Estimated by a model fitted to DFT

monoclinic HfO2, N at an O site paired with P on the Hf site / ML-predicted HSE06 (remark: shallow levels aren't counted) / E_C − ε(0/-2): 1.21 eV
wurtzite BeO, C on O's site next to interstitial Cu / surrogate HSE06 (remark: shallow levels aren't counted) / depth of the +5/+4 level below the CBM: 9.17 eV
sapphire (Al2O3), complex of substitutional As on the O sublattice and Te substituting for O / ML-estimated HSE06 (remark: shallow levels aren't counted) / CBM-referenced depth of ε(+4/+3): 7.27 eV
zinc-blende AlAs in F-43m, Sr on Al's site next to a vacancy of Al / ML-predicted HSE06 (remark: shallow levels aren't counted) / ε(-3/-4) measured down from the conduction band edge: 0.14 eV